# Neural-network predictions for materials that may not exist (not first-principles results)

We ran ML-r2SCAN with HSE06's shift on amorphous 82.4HfO2–12.4Y2O3–5.3Al2O3 (mol%) (remark: a learned potential made the glass; this method failed a lab check) and found that its estimated Tauc gap is 5.54 eV.

We ran ML-r2SCAN with HSE06's shift on amorphous 59HfO2–41TiO2 (mol%) (remark: a learned potential made the glass; this method failed a lab check) and found that its estimated Tauc gap is 4.23 eV.

When amorphous 43SiO2–42ZrO2–15BaO (mol%) is calculated with ML-r2SCAN with HSE06's shift (remark: a learned potential made the glass; this method failed a lab check), the estimated Tauc gap is 5.61 eV.

When amorphous Si83Mg10N7 oxide is calculated with ML-r2SCAN with HSE06's shift (remark: a learned potential made the glass; this method failed a lab check), the estimated Tauc gap is 6.78 eV.

We ran ML-r2SCAN with HSE06's shift on amorphous Ti76Ta24 oxide (remark: a learned potential made the glass; this method failed a lab check) and found that its estimated Tauc gap is 4.10 eV.

We ran ML-r2SCAN with HSE06's shift on a-Ge63In6Se31 (remark: a learned potential made the glass; this method failed a lab check) and found that its estimated Tauc gap is 0.46 eV.

When a-Si0.79Ca0.21O0.952N0.559 is calculated with ML-r2SCAN with HSE06's shift (remark: a learned potential made the glass; this method failed a lab check), the estimated Tauc gap is 5.36 eV.

We ran ML-r2SCAN with HSE06's shift on amorphous B50Si50 oxynitride with 46% N (remark: a learned potential made the glass; this method failed a lab check) and found that its estimated Tauc gap is 5.03 eV.

We ran ML-r2SCAN with HSE06's shift on a-Hf0.73Mg0.16Si0.11O1.408N0.288 (remark: a learned potential made the glass; this method failed a lab check) and found that its estimated Tauc gap is 4.28 eV.

When a-Sr42In10Se34S14 is calculated with ML-r2SCAN with HSE06's shift (remark: a learned potential made the glass; this method failed a lab check), the estimated Tauc gap is 2.36 eV.

We ran ML-r2SCAN with HSE06's shift on a-P24As13Se63 (remark: a learned potential made the glass; this method failed a lab check) and found that its estimated Tauc gap is 1.67 eV.

When amorphous In32Hf32Zn21Sn15 oxide is calculated with ML-r2SCAN with HSE06's shift (remark: a learned potential made the glass; this method failed a lab check), the estimated Tauc gap is 3.13 eV.